Estimates for ideal, clean interfaces

MgAg(100) [Pm-3m]/HfSiS(001) [P4/nmm] stack | estimated r²SCAN+rVV10 | work of separation per unit area: 0.95 J m-2
Ta5Ge3(110) [I4/mcm]/BaI2(101) [Pnma] stack | estimated r²SCAN+rVV10 (remark: this method failed a lab check: work of separation) | work of separation per unit area: 0.86 J m-2
F-43m GaAs(100) on Fdd2 Au2O3(110) | estimated r²SCAN+rVV10 | work of separation per unit area: 3.89 J m-2
Pm-3m ZrIr3(100) on I-42m Cu2HgSiTe4(001) | estimated r²SCAN+rVV10 (remark: this method failed a lab check: work of separation) | work of separation per unit area: 2.64 J m-2
Ti2InN(10-10) [P63/mmc]/Cu2CdSnTe4(101) [I-42m] stack | estimated r²SCAN+rVV10 (remark: this method failed a lab check: work of separation) | work of separation per unit area: 1.28 J m-2
RuB2(110) [Pmmn]/Si3Ge(112) [P-4m2] [diamond structure (110)] stack | estimated r²SCAN+rVV10 (remark: this method failed a lab check: work of separation) | work of separation per unit area: 3.06 J m-2
NbN(10-10) [P-6m2]/CoGa(111) [Pm-3m] stack | estimated r²SCAN+rVV10 | work of separation per unit area: 2.96 J m-2
PtSi(011) [Pnma]/InSe(0001) [P63/mmc] stack | estimated r²SCAN+rVV10 (remark: this method failed a lab check: work of separation) | work of separation per unit area: 0.44 J m-2
Cmc21 Mg2PN3(100) on F-43m GaN(100) | estimated r²SCAN+rVV10 | work of separation per unit area: 1.78 J m-2
Ti2GaC(0001) [P63/mmc]/HgF2(110) [Fm-3m] stack | estimated r²SCAN+rVV10 (remark: this method failed a lab check: work of separation) | work of separation per unit area: 6.39 J m-2
P-4m2 Ga2AsP(100) [zincblende (110)] on Cmcm La3TaO7(001) | estimated r²SCAN+rVV10 | work of separation per unit area: 1.33 J m-2
MoN(10-10) [P63mc]/Pb(100) [Fm-3m] stack | estimated r²SCAN+rVV10 | work of separation per unit area: 1.24 J m-2
NdTe(100) [Fm-3m]/Ag2F(10-10) [P-3m1] stack | estimated r²SCAN+rVV10 | work of separation per unit area: 1.95 J m-2
P4/mmm CoPt(101) on I4/mcm TlSe(100) | estimated r²SCAN+rVV10 (remark: this method failed a lab check: work of separation) | work of separation per unit area: 1.54 J m-2
Pm-3m SmRh(110) on Fd-3m YIr2(110) | estimated r²SCAN+rVV10 | work of separation per unit area: 3.54 J m-2
TiC(100) [Fm-3m]/Al(110) [Fm-3m] stack | estimated r²SCAN+rVV10 | work of separation per unit area: 2.18 J m-2
Si-ended FeSi-structured CoSi(111) covered by Bi(0001) | estimated r²SCAN+rVV10 (remark: this method has passed no lab check, and failed one on pairs that react) | interface separation energy: 1.44 J m-2
Fm-3m TaC(100) on P212121 BeO2H2(001) | estimated r²SCAN+rVV10 (remark: this method failed a lab check: work of separation) | work of separation per unit area: 0.85 J m-2
Fm-3m ZrN(100) on P41212 TeO2(101) | estimated r²SCAN+rVV10 (remark: this method failed a lab check: work of separation) | work of separation per unit area: 2.42 J m-2
Mo5Si3(100) [I4/mcm]/BeSiN2(010) [Pna21] stack | estimated r²SCAN+rVV10 (remark: this method failed a lab check: work of separation) | work of separation per unit area: 2.63 J m-2
I41/amd Sn(101) on P-6m2 MoP(0001) | estimated r²SCAN+rVV10 | work of separation per unit area: 4.04 J m-2
OsAl2(001) [I4/mmm]/YScO3(110) [Pnma] stack | estimated r²SCAN+rVV10 | work of separation per unit area: 1.61 J m-2
Pnma Co2Si(101) on Cmcm YGe(001) | estimated r²SCAN+rVV10 | work of separation per unit area: 3.01 J m-2
P-6m2 MoC(10-10) on Pm-3m AuZn(100) | estimated r²SCAN+rVV10 | work of separation per unit area: 2.97 J m-2